Learned estimates of DFT results for possibly hypothetical materials (not simulated directly).

Crystal	Symmetry	Functional	Remark	Highest phonon wavenumber at q = 0 (without LO–TO splitting) [cm⁻¹]
CdRh2SiSeS3	Cm, No. 8	ML-r2SCANh	without LO-TO splitting	527
Al5Fe3O12	C2/m, No. 12	ML-r2SCAN+U	without LO-TO splitting	851
HgBe5Y6I22	P-1, No. 2	ML-r2SCANh	without LO-TO splitting	533
K3CoC6N6	P21/c, No. 14	ML-r²SCAN	without LO-TO splitting	2277
SrMg2V2S8	P-3, No. 147	ML-r²SCAN	without LO-TO splitting	524
TaScLi11NaO10	C2, No. 5	ML-r²SCAN	without LO-TO splitting	734
AgSbS2	Fd-3m	ML-r²SCAN	without LO-TO splitting	245
PbLi4O4	P-1, No. 2	ML-r²SCAN	without LO-TO splitting	657
Mn3Pd7	Fdd2	ML-r²SCAN	without LO-TO splitting	229
PdGaMnLuF14	P-1, No. 2	ML-r²SCAN	without LO-TO splitting	679
ScGeO4	P21/c, No. 14	ML-r²SCAN	without LO-TO splitting	863
InGe3N5	P21, No. 4	ML-r²SCAN	without LO-TO splitting	934
Ce(P2S6)2	I41/a	ML-r²SCAN	without LO-TO splitting	634
CaYAsSe	R3m	ML-r2SCAN+rVV10	without LO-TO splitting	231
Mg3BiSb	P3m1	ML-r2SCAN+rVV10	without LO-TO splitting	254
In2Ge3BN7	Pm, No. 6	ML-r²SCAN	without LO-TO splitting	1028
Ba4Se3S	R-3m	ML-r2SCAN+rVV10	without LO-TO splitting	193
Ni12CaSr3C16O48	P-1, No. 2	ML-r2SCAN+U	without LO-TO splitting	1643
TaScBa2O6	Fm-3m, No. 225	ML-r²SCAN	without LO-TO splitting	802
RuLu2AsO6	P21/c, No. 14	ML-r²SCAN	without LO-TO splitting	666
LiNiAlF6	P-31c	ML-r2SCAN+U	without LO-TO splitting	654
Hf5GeSb2	I4/mcm	ML-r²SCAN	without LO-TO splitting	250
LuNaF4	I41/amd, No. 141	ML-r²SCAN	without LO-TO splitting	460
Li2MnB2O6	R-3, No. 148	ML-r2SCAN+U	without LO-TO splitting	1253